# Neural-network predictions for known or invented materials

Compound & Method & Remark & Valence band offset ΔE$_{v}$ (positive if lower in Cd$_{0.6875}$Mg$_{0.3125}$Se$_{0.125}$Te$_{0.875}$) [eV] \\
\hline
InSb/Cd$_{0.6875}$Mg$_{0.3125}$Se$_{0.125}$Te$_{0.875}$ heterostructure, coherently strained to (001)-oriented InSb & ML-HSE06 with spin–orbit coupling & this method failed a lab check & 0.86 \\